Surrogate-model predictions

orthorhombic CaSO4(001) on top of trigonal InSiTe3(0001) by ML-estimated r2SCAN+rVV10 → work of separation 0.2 J/m²
interface between Na(110) and MoC(10−10) (tungsten carbide type) by ML-estimated r2SCAN+rVV10 (remark: this method has passed no lab check, and failed one on pairs that react) → work of separation 1.8 J/m²
P-3m1 Ta2C(0001) on P63/mmc Ti3SiC2(0001) by ML-estimated r2SCAN+rVV10 → work of separation 6.1 J/m²
cubic VN(100) on top of chalcopyrite CuAlTe2(110) by ML-estimated r2SCAN+rVV10 (remark: this method failed a lab check: work of separation) → work of separation 0.8 J/m²
cubic ZrMo2(111) on top of hexagonal Co(0001) by ML-estimated r2SCAN+rVV10 → work of separation 4.7 J/m²
cubic PtAl(110) on top of trigonal SiO2(10-11) by ML-estimated r2SCAN+rVV10 (remark: this method failed a lab check: work of separation) → work of separation 2.3 J/m²
C15 YRh2(100) on top of orthorhombic Ge2ON2(110) by ML-estimated r2SCAN+rVV10 (remark: this method failed a lab check: work of separation) → work of separation 3.8 J/m²
P-42m AgIn5Se8(001) on P4/nmm Ba2OTe(001) by ML-estimated r2SCAN+rVV10 → work of separation 0.5 J/m²
bcc W(110) on top of tetragonal Ba2Nb5O9(001) by ML-estimated r2SCAN+rVV10 → work of separation 1.9 J/m²
Pbcn V2C(110) on P-6m2 WN(0001) by ML-estimated r2SCAN+rVV10 → work of separation 6.1 J/m²
tetragonal Cr5B3(001) on top of trigonal SiTe2(01-11) by ML-estimated r2SCAN+rVV10 → work of separation 3.9 J/m²
rhombohedral PtTe(0001) on top of tetragonal MnF2(100) by ML-estimated r2SCAN+rVV10 (remark: this method failed a lab check: work of separation) → work of separation 0.3 J/m²
cubic TiN(100) on top of rhombohedral Bi4Se3(0001) by ML-estimated r2SCAN+rVV10 → work of separation 0.6 J/m²
P-6m2 WN(10-10) on Fd-3m Mg2GeO4(110) by ML-estimated r2SCAN+rVV10 (remark: this method failed a lab check: work of separation) → work of separation 1.2 J/m²
C15 YNi2(100) on top of orthorhombic LaRh(010) by ML-estimated r2SCAN+rVV10 → work of separation 2.2 J/m²
tetragonal CuAl2(110) on top of hexagonal CdS(0001)A by ML-estimated r2SCAN+rVV10 (remark: this method failed a lab check: work of separation) → work of separation 1.3 J/m²